Sc4SeS2 (space group Cmcm) by ML-r2SCAN+rVV10 -> lattice vibrational free energy at 1000 K -330 meV atom⁻¹
Al$_{x}$Ga$_{1-x}$Sb (x = 0.0625)/GaAs$_{1-x}$Sb$_{x}$ (x = 0.6875) on a (001) InP$_{0.625}$Sb$_{0.375}$ substrate by ML-HSE06 with spin–orbit coupling -> predicted band gap of the second layer 0.313 eV